At the ML-r2SCAN level, the (110) face of MnCaSiS$_{4}$ (Ama2, No. 40) shows a surface energy γ of 0.45 J/m².
At the ML-HSE06 level, mercury manganese oxide (Hg$_{2}$Mn$_{3}$O$_{8}$) (C2/m, No. 12) shows a high-frequency relative permittivity of 6.33.
According to ML-r2SCAN, ZrTaPd14 (Cmmm) has a ħω_p of 3.88 eV.
At the ML-r2SCAN+rVV10 level, RuCs$_{2}$O$_{2}$F$_{4}$ (C2/m, No. 12) shows a bulk modulus B of 26.6 GPa.
According to ML-r2SCAN+rVV10, the ZnSnO$_{3}$(11$\bar{2}$0) [R3c]/ScAlN$_{2}$(010) [Pmc2$_{1}$] [wurtzite (10-10)] interface (remark: this method failed a lab check) has a work of separation W$_{sep}$ of 2.71 J/m².
According to ML-r2SCAN+rVV10, the Ho(10$\bar{1}$1) [P6$_{3}$/mmc]/YPt$_{2}$(110) [Fd$\bar{3}$m] interface, fit 3 (remark: this method failed a lab check) has a work of separation W$_{sep}$ of 3.71 J/m².
According to ML-HSE06 with spin–orbit coupling, the In$_{0.3125}$Ga$_{0.6875}$As$_{0.25}$Sb$_{0.75}$/InAs heterojunction, strained to CdS$_{0.75}$Te$_{0.25}$ (110) (remark: this method failed a lab check) has a valence band offset (first layer relative to the second layer) of 0.59 eV.
At the ML-r2SCAN level, Hf4C2S (C2/m) shows a bulk modulus B of 170 GPa.